Surrogate-model predictions

monoclinic hafnium oxide [P21/c, monoclinic], tungsten replacing hafnium complexed with arsenic replacing oxygen by ML-estimated HSE (remark: shallow levels aren't counted) -> (5+/3+) level relative to the valence band maximum 1.6 eV